Estimates, from a fitted model

Columns: ML-estimated Debye temperature Θ_D [K]; ML-estimated total thermal conductivity [W/(m K)]; ML-estimated highest phonon frequency [wavenumbers]
CdFeGe is 270 6.9 245
hexagonal GaMg3S2 (P63/mmc) is 380 11.3 341
EuFeN is 330 5.1 558
K2DyCu3Te4 is 180 0.89 191
Gd2W3O12 is 290 2.34 952
LaSb5Rh is 240 7.8 198
hexagonal Y2(CuTe)5 (P6/mmm) is 220 1.34 199
Sr2CdSb2 is 210 0.97 167
Cu4GdMg is 280 28.8 276
Hf0.3Nb0.7 is 190 16.2 213
TbNi2GeAs is 320 18.5 282
Rb2SrSe4 is 180 0.80 240
GeN is 430 51 772
Hf2ZrNi4Bi4 is 250 2.68 241
CeZr0.172Ni1.548As2 is 310 2.21 269
ZnSiSb2 is 280 12.8 354
Ca2VBrO4 is 370 2.75 876
Ag0.86Ge0.14Cu is 250 83 215
NbNiS2 is 360 4.16 424
NbSnRh2 is 280 10.8 214
TaTe5Pt is 170 16.7 210
TmBiAu is 180 1.85 150
tetragonal Hf1.3Ni2Sn1.7 (P42/mnm) is 320 13.7 251
La0.9Y0.1Cu0.4Te2 is 210 0.80 182